{"compound": "a-SiO2/a-HfO2 interface with Nb–Y oxide interlayer (cation ratio 50:50)", "method": "ML-r2SCAN", "remark": "a learned potential made the glass; this method failed a lab check; the HfO2 is largely crystalline", "V_th shift [V]": -0.198}
{"compound": "a-SiO2/a-HfO2 interface with Dy–Y oxide interlayer (cation ratio 75:25)", "method": "ML-r2SCAN", "remark": "a learned potential made the glass; this method failed a lab check; the HfO2 is largely crystalline", "V_th shift [V]": -0.388}
{"compound": "amorphous SiO2/HfO2 with an oxide layer of 50% W and 50% Ta", "method": "ML-r2SCAN", "remark": "a learned potential made the glass; this method failed a lab check; the HfO2 is largely crystalline", "V_th shift [V]": -0.224}
{"compound": "a-SiO2/a-HfO2 interface with Be–Pa oxide interlayer (cation ratio 75:25)", "method": "ML-r2SCAN", "remark": "a learned potential made the glass; this method failed a lab check; the HfO2 is largely crystalline", "V_th shift [V]": 0.049}
{"compound": "a-SiO2/a-HfO2 interface with Sn–Zr oxide interlayer (cation ratio 75:25)", "method": "ML-r2SCAN", "remark": "a learned potential made the glass; this method failed a lab check; the HfO2 is largely crystalline", "V_th shift [V]": -0.057}
{"compound": "amorphous SiO2/HfO2 with an oxide layer of 50% Sc and 50% La, at 10.9×10¹⁴ cations/cm²", "method": "ML-r2SCAN", "remark": "a learned potential made the glass; this method failed a lab check; the HfO2 is largely crystalline", "V_th shift [V]": -0.414}
{"compound": "a-SiO2/a-HfO2 interface with Sc–Th oxide interlayer (cation ratio 75:25)", "method": "ML-r2SCAN", "remark": "a learned potential made the glass; this method failed a lab check; the HfO2 is largely crystalline", "V_th shift [V]": -0.186}
{"compound": "a-SiO2/a-HfO2 interface with Li–Ge oxide interlayer (cation ratio 50:50)", "method": "ML-r2SCAN", "remark": "a learned potential made the glass; this method failed a lab check; the HfO2 is largely crystalline", "V_th shift [V]": -0.537}